{"compound": "Mg2ZnTe2S", "space_group": "Cmc2_1", "method": "ML-r²SCAN", "upper limit of the phonon spectrum [1/cm]": 356}
{"compound": "Ba6TiO8", "space_group": "Fm-3m", "method": "ML-r²SCAN", "upper limit of the phonon spectrum [1/cm]": 554}
{"compound": "ZnCoTiO4", "space_group": "Imma", "method": "ML-r2SCAN+U", "upper limit of the phonon spectrum [1/cm]": 711}
{"compound": "CaSi", "space_group": "Cmcm", "method": "ML-r²SCAN", "upper limit of the phonon spectrum [1/cm]": 377}
{"compound": "Zr3Te2H6Se", "space_group": "P6_3/mcm", "method": "ML-r²SCAN", "upper limit of the phonon spectrum [1/cm]": 1506}
{"compound": "PtSi2S6", "space_group": "R3", "method": "ML-r2SCAN+rVV10", "upper limit of the phonon spectrum [1/cm]": 558}
{"compound": "AgAl5S8", "space_group": "Pmma", "method": "ML-r2SCAN+rVV10", "upper limit of the phonon spectrum [1/cm]": 509}
{"compound": "Ca4Nd6Hf3Au2O22", "space_group": "R3", "method": "ML-r²SCAN", "upper limit of the phonon spectrum [1/cm]": 703}
{"compound": "NaSrAs3O9", "space_group": "P-1", "method": "ML-r²SCAN", "upper limit of the phonon spectrum [1/cm]": 987}
{"compound": "RaGa4O7", "space_group": "C2/c", "method": "ML-r²SCAN", "upper limit of the phonon spectrum [1/cm]": 847}
{"compound": "CdSrNa2Te2F2", "space_group": "P4mm", "method": "ML-r²SCAN", "upper limit of the phonon spectrum [1/cm]": 335}
{"compound": "NaMnO4", "space_group": "Cmcm", "method": "ML-r²SCAN", "upper limit of the phonon spectrum [1/cm]": 1073}
{"compound": "CoMn3O8", "space_group": "P6_3mc", "method": "ML-r2SCAN+U", "upper limit of the phonon spectrum [1/cm]": 732}
{"compound": "RbP(SO4)2", "space_group": "P-3", "method": "ML-r2SCAN+U", "upper limit of the phonon spectrum [1/cm]": 1351}
{"compound": "Mg4Nb2TeO12", "space_group": "R3m", "method": "ML-r²SCAN", "upper limit of the phonon spectrum [1/cm]": 887}
{"compound": "MnGa2Se4", "space_group": "P-42m", "method": "ML-r²SCAN", "upper limit of the phonon spectrum [1/cm]": 279}
{"compound": "MnZrSb2O8", "space_group": "Cmmm", "method": "ML-r2SCAN+U", "upper limit of the phonon spectrum [1/cm]": 785}
{"compound": "GeO(SeO4)", "space_group": "C2/c", "method": "ML-r²SCAN", "upper limit of the phonon spectrum [1/cm]": 1008}
{"compound": "ZnBiInSe4", "space_group": "I-4", "method": "ML-r²SCAN", "upper limit of the phonon spectrum [1/cm]": 230}
{"compound": "Sr5Ge2N6", "space_group": "P2_12_12_1", "method": "ML-r²SCAN", "upper limit of the phonon spectrum [1/cm]": 737}
{"compound": "LiNdW3O8", "space_group": "P3m1", "method": "ML-r2SCAN+U", "upper limit of the phonon spectrum [1/cm]": 830}
{"compound": "Cs6NaLiF14", "space_group": "C2/c", "method": "ML-r2SCAN+U", "upper limit of the phonon spectrum [1/cm]": 557}
{"compound": "C8H8Cl2SiN4", "space_group": "I4122", "method": "ML-r2SCAN+rVV10", "upper limit of the phonon spectrum [1/cm]": 3295}
{"compound": "MgCN2", "space_group": "I-42d", "method": "ML-r²SCAN", "upper limit of the phonon spectrum [1/cm]": 2324}
{"compound": "SrGa2Se4", "space_group": "Cccm", "method": "ML-r²SCAN", "upper limit of the phonon spectrum [1/cm]": 289}
{"compound": "Ti3CoAsO9", "space_group": "P-1", "method": "ML-r2SCAN+U", "upper limit of the phonon spectrum [1/cm]": 845}
{"compound": "Co5B9Ir10", "space_group": "I-4", "method": "ML-r²SCAN", "upper limit of the phonon spectrum [1/cm]": 706}
{"compound": "C3H9BiF3P", "space_group": "P2_1/m", "method": "ML-r2SCAN+rVV10", "upper limit of the phonon spectrum [1/cm]": 3264}
{"compound": "Ca5PN5", "space_group": "C2/m", "method": "ML-r²SCAN", "upper limit of the phonon spectrum [1/cm]": 912}
{"compound": "NaInCl4", "space_group": "Pbcn", "method": "ML-r2SCAN+rVV10", "upper limit of the phonon spectrum [1/cm]": 325}
{"compound": "RbLu(SO4)2", "space_group": "P6_3mc", "method": "ML-r2SCAN+U", "upper limit of the phonon spectrum [1/cm]": 1284}
{"compound": "Er3CuSnS7", "space_group": "P21/c", "method": "ML-r²SCAN", "upper limit of the phonon spectrum [1/cm]": 394}